VIr3 on CdTe(110) by ML-r2SCAN → energy per unit interface area 1.56 J/m^2
CdZnO2 (Pna2_1), germanium substituting for zinc, at the allowed chemical potentials that minimize its formation energy by ML-r2SCAN with HSE06 band edges (remark: further charges may be stable) → defect formation enthalpy with the Fermi energy at midgap -1.76 eV
BN(0001) (P6_3/mmc) on Nb2O5(100) (C2/c) by ML-r2SCAN+rVV10 with HSE06 band edges → VBO (film relative to the substrate) 2.17 eV
LaSi3/a-ZrO2 interface by ML-r2SCAN (remark: a learned potential made the glass) → rigid work of separation 1.93 J/m^2
PdZn on SiGe(001) by ML-r2SCAN with HSE06 band edges (remark: this method failed a lab check) → n-SBH 0.73 eV
Sc2Si4O11(12-1) (P-1), from the bulk band edges by ML-HSE06 → ionization potential (IP) 8.76 eV
ZnSnTeO6 (P-31c), temperature: 300 K by ML-r2SCAN → lattice thermal conductivity κl in the absence of isotopic disorder 5.5 W m⁻¹ K⁻¹
TiC/AlP(001) Schottky contact by ML-r2SCAN → energy per unit interface area 0.78 J/m^2